Estimates, from a fitted model

# ML-estimated c-axis lattice constant [Angstrom]; ML-estimated enthalpy of formation from the elements [eV/atom]; ML-estimated room-temperature thermal conductivity [W/m·K]; ML-estimated shear modulus [GPa]; ML-estimated Debye temperature [K]
V$_2$ErPrO$_8$ (I4$_1$/amd): 6.38, -3.16, 6.0, 47, 396
NdCdF6 (P42/m): 6.74, -3.35, 1.8, 28, 297
C$_9$H$_{20}$I$_{3.84}$Br$_{0.16}$ClN (I$\bar{4}$): 8.98, -0.14, 1.4, 4.3, 183
YSeGe (P$\bar{6}$2m): 9.98, -1.38, 10, 41, 292
CeAl8SiCu4 (P4/mmm): 10.26, -0.33, 26, 63, 444
AlPt3Sb (P63/mmc): 8.12, -0.70, 11, 53, 215
K0.9Na0.1Fe2As2 (I4/mmm): 14.72, -0.37, 2.6, 22, 228
Nd$_{0.97}$La$_{0.03}$Ni$_{0.72}$Bi$_{2.14}$ (P4/nmm): 9.95, -0.65, 10, 29, 185
Fe$_{10}$Re$_2$Gd (I4/mmm): 5.72, -0.01, 9, 80, 370
Al$_9$Mg$_3$Ce$_2$P$_7$ (P$\bar{6}$): 11.03, -0.70, 2.7, 40, 385
CeO$_{0.2}$F$_{0.8}$BiS$_2$ (P4/nmm): 15.11, -2.02, 0.9, 32, 231
Ga$_3$V$_5$Bi$_4$ (P6$_3$/mmc): 9.31, -0.09, 3.3, 38, 223
Lu0.2Pr0.8PO4 (I41/amd): 7.65, -3.37, 3.9, 57, 468
Mn$_{0.83}$Ge$_{0.8928}$Si$_{0.0372}$Bi$_{1.99}$Te$_5$ (P$\bar{3}$m1): 23.98, -0.25, 0.9, 20, 159
La$_2$AsIr$_2$ (I4/mmm): 8.28, -0.93, 7.2, 34, 198
B3Te (R-3m): 15.95, -0.06, 34, 66, 463
Li$_3$H$_7$Ru (P4$_2$/mnm): 6.56, -0.35, 2.5, 25, 498
PrGe₃Ru (I4mm): 9.82, -0.65, 18, 47, 295
Ba$_3$Cr$_{1.94}$S$_{0.06}$O$_8$ (R$\bar{3}$m): 21.76, -2.72, 1.5, 31, 311
BAuF$_6$ (P4$_1$2$_1$2): 9.98, -1.97, 1.7, 10, 193
AgGa3S2O6F6 (P63mc): 12.79, -2.01, 1.5, 20, 305
YCl (yttrium monochloride) (P4$_2$/ncm): 10.48, -1.81, 3.3, 20, 247
SrSiF$_6$ (strontium fluorosilicate) (R$\bar{3}$): 11.96, -3.81, 2.4, 20, 311
LiAgIn (P63mc): 6.74, -0.22, 67, 22, 232
ZnSnCs$_2$Te$_4$ (I$\bar{4}$2m): 9.25, -0.77, 0.60, 9, 130
Cu$_2$Mn$_2$Eu$_3$Sr$_2$O$_{12}$ (I4/mmm): 13.76, -2.55, 2.9, 69, 395
Cu$_2$Ti$_2$Sr$_2$Nd$_2$O$_{11}$ (P4/mmm): 11.91, -2.96, 3.2, 79, 458
AlScSi (P$\bar{6}$2m): 5.40, -0.62, 31, 66, 553
Mn$_{4.9}$Pd$_{0.1}$Si$_3$ (P6$_3$/mcm): 5.008, -0.38, 7.5, 80, 515
CdNi10P3 (P-3m1): 4.599, -0.41, 18, 65, 368
AlRbTe$_4$ (P4/nbm): 8.01, -0.65, 0.67, 11, 158
Tl$_2$SnGe$_{2.9}$Ir$_{0.1}$O$_9$ (P$\bar{3}$c1): 10.12, -1.66, 1.8, 36, 326